Surrogate-model predictions

Crystal & Space group & Case & Functional & Remark & Result \\
\hline
MgO & Fm-3m & vacancy of Mg next to interstitial Cu & surrogate hybrid DFT (HSE06) & shallow levels aren't counted & (0/-) level relative to the valence band maximum 3.56 eV \\
monoclinic hafnium(IV) oxide & - & Na interstitial neighboring a Sc-on-Hf substitution ($\mathrm{Na_{i}}$–$\mathrm{Sc_{Hf}}$) & ML-estimated hybrid DFT (HSE06) & - & binding energy E$_{b}$ for E$_{F}$ at midgap (> 0 is attractive) 0.53 eV \\
rhombohedral lanthanum aluminium oxide & R$\bar{3}$c, No. 167 & H interstitial neighboring a Be-on-La substitution ($\mathrm{H_{i}}$–$\mathrm{Be_{La}}$) & ML-estimated hybrid DFT (HSE06) & - & binding energy E$_{b}$ for neutral defects (> 0 is attractive) 6.03 eV \\
alpha-aluminum(III) oxide & - & Cr interstitial neighboring a Cr interstitial ($\mathrm{Cr_{i}}$–$\mathrm{Cr_{i}}$) & ML-estimated hybrid DFT (HSE06) & shallow levels aren't counted & (2+/+) level relative to the valence band maximum 4.53 eV \\
diamond-cubic carbon & Fd$\bar{3}$m, No. 227 & $\mathrm{V_{C}}$-mediated $\mathrm{Fe_{C}}$ diffusion, 1- charge state & surrogate DFT (r2SCAN) & - & migration barrier 7.08 eV \\
α-quartz silicon(IV) oxide & P3$_{2}$21, No. 154 & interstitial F diffusion, 1+ charge state & ML-predicted hybrid DFT (HSE06) & - & migration barrier 1.59 eV \\
β-gallium sesquioxide & C2/m, No. 12 & F-on-O substitution neighboring a B-on-Ga substitution ($\mathrm{F_{O}}$–$\mathrm{B_{Ga}}$) & surrogate hybrid DFT (HSE06) & - & binding energy E$_{b}$ for Fermi level at the host's own trapped hole's level (> 0 is attractive) 0.15 eV \\
wurtzite beryllium monoxide & - & La-on-Be substitution neighboring a F-on-O substitution ($\mathrm{La_{Be}}$–$\mathrm{F_{O}}$) & surrogate hybrid DFT (HSE06) & - & binding energy E$_{b}$ for ($\mathrm{F_{O}}$-$\mathrm{La_{Be}}$)′′ from $\mathrm{F_{O}}$′ + $\mathrm{La_{Be}}$′ (> 0 is attractive) 4.28 eV \\
zircon-type hafnium(IV) silicate & I4$_{1}$/amd, No. 141 & interstitial Fe diffusion, 2+ charge state & estimated DFT (r2SCAN) & - & migration barrier 0.66 eV \\
4H-carborundum & - & Zr-on-C substitution neighboring an As-on-Si substitution ($\mathrm{Zr_{C}}$–$\mathrm{As_{Si}}$) & surrogate hybrid DFT (HSE06) & - & binding energy E$_{b}$ for E$_{F}$ at the CBM (> 0 is attractive) 0.65 eV \\
AlAs & F-43m & P migration by the vacancy mechanism, zinc-blende, on As's site, paired with a vacancy of As, charge +1 & ML-predicted DFT (r2SCAN) & - & migration barrier 2.53 eV \\
wurtzite aluminium nitride & - & Y-on-Al substitution neighboring an O-on-N substitution ($\mathrm{Y_{Al}}$–$\mathrm{O_{N}}$) & ML-hybrid DFT (HSE06) & - & binding energy E$_{b}$ for ($\mathrm{O_{N}}$-$\mathrm{Y_{Al}}$)$^{×}$ from $\mathrm{O_{N}}^{×}$ + $\mathrm{Y_{Al}}^{×}$ (> 0 is attractive) 0.92 eV \\
cubic diindium trioxide & - & C-on-O substitution neighboring a C-on-In substitution ($\mathrm{C_{O}}$–$\mathrm{C_{In}}$) & ML-hybrid DFT (HSE06) & shallow levels aren't counted & (5+/4+) level relative to the valence band maximum 1.69 eV \\
zinc-blende ZnS & F$\bar{4}$3m, No. 216 & interstitial Ag diffusion, 2+ charge state & ML-hybrid DFT (HSE06) & - & migration barrier 0.47 eV \\
fluorite-type calcium difluoride & Fm$\bar{3}$m, No. 225 & interstitial Zr diffusion, 2+ charge state & ML-estimated DFT (r2SCAN) & - & migration barrier 2.03 eV \\
tetragonal strontium titanium trioxide & I4/mcm, No. 140 & interstitial Al diffusion, 3+ charge state & ML-estimated DFT (r2SCAN) & - & migration barrier 0.89 eV \\
ordered zinc-blende In$_{0.5}$Ga$_{0.5}$As & P$\bar{4}$m2, No. 115 & interstitial Cr diffusion, 2+ charge state & estimated DFT (r2SCAN) & - & migration barrier 0.64 eV \\
ceria (CeO2) & - & Ag on Ce's site next to Cd on Ce's site & ML-estimated hybrid DFT (HSE06) & shallow levels aren't counted & (2-/3-) level relative to the valence band maximum 1.29 eV \\
rock-salt titanium(IV) carbide & Fm$\bar{3}$m, No. 225 & $\mathrm{V_{Ti}}$-mediated $\mathrm{Mg_{Ti}}$ diffusion & surrogate DFT (r2SCAN) & - & migration barrier 5.2 eV \\
ordered zinc-blende Si$_{0.5}$Ge$_{0.5}$ & F$\bar{4}$3m, No. 216 & interstitial La diffusion, 3+ charge state & ML-estimated DFT (r2SCAN) & - & migration barrier 1.56 eV \\
alpha-gallium mononitride & - & Re-on-Ga substitution neighboring an In-on-Ga substitution ($\mathrm{Re_{Ga}}$–$\mathrm{In_{Ga}}$) & ML-predicted hybrid DFT (HSE06) & shallow levels aren't counted & (2+/+) level relative to the valence band maximum 1.61 eV \\
rutile tin(IV) oxide & - & H interstitial neighboring a La-on-Sn substitution ($\mathrm{H_{i}}$–$\mathrm{La_{Sn}}$) & ML-hybrid DFT (HSE06) & - & binding energy E$_{b}$ for ($\mathrm{La_{Sn}}$-$\mathrm{H_{i}}$)$^{×}$ from $\mathrm{La_{Sn}}$′ + $\mathrm{H_{i}}^{•}$ (> 0 is attractive) 0.79 eV \\
zinc-blende InP & F-43m & Ca on In's site next to Zn on In's site & estimated hybrid DFT (HSE06) & - & binding energy E$_{b}$ for ($\mathrm{Ca_{In}}$-$\mathrm{Zn_{In}}$)′′ from $\mathrm{Ca_{In}}$′ + $\mathrm{Zn_{In}}$′ (> 0 is attractive) -0.28 eV \\
cubic red copper oxide & Pn$\bar{3}$m, No. 224 & Si-on-Cu substitution neighboring a P-on-O substitution ($\mathrm{Si_{Cu}}$–$\mathrm{P_{O}}$) & ML-estimated hybrid DFT (HSE06) & shallow levels aren't counted & (+/0) level relative to the valence band maximum 0.33 eV \\
cubic zinc telluride & F$\bar{4}$3m, No. 216 & Be interstitial neighboring antisite Te on the Zn sublattice ($\mathrm{Be_{i}}$–$\mathrm{Te_{Zn}}$) & ML-estimated hybrid DFT (HSE06) & - & binding energy E$_{b}$ for neutral defects (> 0 is attractive) 0.73 eV \\
elemental silicon-I & - & vanadium interstitial neighboring substitutional Se & surrogate hybrid DFT (HSE06) & - & binding energy E$_{b}$ for ($\mathrm{Se_{Si}}$-$\mathrm{vanadium_{i}}$)$^{••}$ from $\mathrm{Se_{Si}}^{•}$ + $\mathrm{vanadium_{i}}^{•}$ (> 0 is attractive) 0.45 eV \\
cubic gallium monophosphide & - & Ni interstitial neighboring a Si-on-Ga substitution ($\mathrm{Ni_{i}}$–$\mathrm{Si_{Ga}}$) & surrogate hybrid DFT (HSE06) & shallow levels aren't counted & (2+/+) level relative to the valence band maximum 0.04 eV \\
h-boron nitride & P6$_{3}$/mmc, No. 194 & Si-on-B substitution neighboring a C-on-N substitution ($\mathrm{Si_{B}}$–$\mathrm{C_{N}}$) & ML-predicted hybrid DFT (HSE06) & - & binding energy E$_{b}$ for E$_{F}$ at the VBM (> 0 is attractive) 0.09 eV \\
monoclinic ordered Hf$_{0.5}$Zr$_{0.5}$O$_{2}$ & Pc, No. 7 & Li interstitial neighboring a Ti-on-Hf substitution ($\mathrm{Li_{i}}$–$\mathrm{Ti_{Hf}}$), modeled as an ordered alloy & ML-hybrid DFT (HSE06) & - & binding energy E$_{b}$ for ($\mathrm{Ti_{Hf}}$-$\mathrm{Li_{i}}$)′ from $\mathrm{Ti_{Hf}}$′′ + $\mathrm{Li_{i}}^{•}$ (> 0 is attractive) 0.9 eV \\
ZB gallium monoarsenide & - & F-on-As substitution neighboring an Al-on-Ga substitution ($\mathrm{F_{As}}$–$\mathrm{Al_{Ga}}$) & estimated hybrid DFT (HSE06) & - & binding energy E$_{b}$ for ($\mathrm{Al_{Ga}}$-$\mathrm{F_{As}}$)′′ from $\mathrm{Al_{Ga}}^{×}$ + $\mathrm{F_{As}}$′′ (> 0 is attractive) 0.61 eV \\
zinc-blende gallium(III) antimonide & F$\bar{4}$3m, No. 216 & Ni interstitial neighboring a B-on-Ga substitution ($\mathrm{Ni_{i}}$–$\mathrm{B_{Ga}}$) & surrogate hybrid DFT (HSE06) & - & binding energy E$_{b}$ for ($\mathrm{B_{Ga}}$-$\mathrm{Ni_{i}}$)$^{×}$ from $\mathrm{B_{Ga}}^{×}$ + $\mathrm{Ni_{i}}^{×}$ (> 0 is attractive) 0.11 eV \\
hexagonal La2O3 & P-3m1 & Zn on La's site next to interstitial Cl & estimated hybrid DFT (HSE06) & shallow levels aren't counted & (0/-) level relative to the valence band maximum 2.63 eV \\